Surrogate-model predictions

W2C(101) on 1T'-MoTe2(001)
functional: ML-r2SCAN+rVV10
interface separation energy: 2.02 J/m2

Fm-3m Rh(111) on I4/mmm Pt2Si(101)
functional: ML-r2SCAN+rVV10
interface separation energy: 3.42 J/m2

ThOTe(001) on AgCuS(010)
functional: ML-r2SCAN+rVV10
interface separation energy: 0.47 J/m2

TiSe(10-10) on CaAg(001)
functional: ML-r2SCAN+rVV10
interface separation energy: 1.15 J/m2

Pnma Pt2Ge3(201) on P4/nmm HfSiS(001)
functional: ML-r2SCAN+rVV10
interface separation energy: 0.66 J/m2

LaBO3(011) on Ca2SnO4(010)
functional: ML-r2SCAN+rVV10
interface separation energy: 1.8 J/m2

Zr2Ni(211) on BaH2(001)
functional: ML-r2SCAN+rVV10
remark: this method failed a lab check: work of separation
interface separation energy: 1.5 J/m2

Tl(0001) on top of Zr-terminated SrZrO3(101)
functional: ML-r2SCAN+rVV10
remark: this method failed a lab check: a work of adhesion's change between two substrates
work of interfacial separation per unit area: 0.62 J/m2